* amorphous Al36C26Si38 at 3.314 g/cm³: ML-r2SCAN+rVV10 (remark: a learned potential made the glass) formation energy 0.11 eV/atom
* amorphous (Nb2O5)0.326(HfO2)0.551(La2O3)0.123: ML-r2SCAN+rVV10 (remark: a learned potential made the glass) formation energy -3.34 eV/atom